ML-r2SCAN+rVV10 gives amorphous Si85B15 at 2.244 g/cm³ (remark: a learned potential made the glass) a Young's modulus of 118 GPa.

ML-r2SCAN+rVV10 predicts that amorphous In19Sb10Se71 (remark: a learned potential made the glass) has a Young's modulus of 23.5 GPa.

ML-r2SCAN+rVV10 gives a-Ge-Te (45 at.% Te, balance Ge) (remark: a learned potential made the glass) a Young's modulus of 33.7 GPa.

ML-r2SCAN+rVV10 predicts that a-Ge-Al-Se (35 at.% Al and 29 at.% Se, balance Ge) (remark: a learned potential made the glass) has a Young's modulus of 71 GPa.

ML-r2SCAN+rVV10 gives amorphous tin silicon zinc tantalum oxide (Si/(Sn+Si+Zn+Ta) = 0.25, Zn/(Sn+Si+Zn+Ta) = 0.17, Ta/(Sn+Si+Zn+Ta) = 0.05) (remark: a learned potential made the glass) a Young's modulus of 101 GPa.

ML-r2SCAN+rVV10 predicts that amorphous Al19In15Se66 (remark: a learned potential made the glass) has a Young's modulus of 28.7 GPa.

ML-r2SCAN+rVV10 gives amorphous hafnium bismuth lanthanum barium oxide (Bi/(Hf+Bi+La+Ba) = 0.18, La/(Hf+Bi+La+Ba) = 0.17, Ba/(Hf+Bi+La+Ba) = 0.13) (remark: a learned potential made the glass) a Young's modulus of 84 GPa.

ML-r2SCAN+rVV10 predicts that amorphous hafnium silicon titanium sodium oxide (Si/(Hf+Si+Ti+Na) = 0.19, Ti/(Hf+Si+Ti+Na) = 0.13, Na/(Hf+Si+Ti+Na) = 0.1) (remark: a learned potential made the glass) has a Young's modulus of 112 GPa.